Estimates for ideal, clean interfaces

La(001)/BN(110) (zinc blende structure) stack
functional: surrogate r2SCAN+rVV10
remark: this method failed its lab check
separation work: 1.73 J/m2

film of rock-salt ThSe(100) on cubic InP(100)
functional: surrogate r2SCAN+rVV10
remark: this method failed a lab check: work of separation
ideal work of separation (W_sep): 1.36 J/m2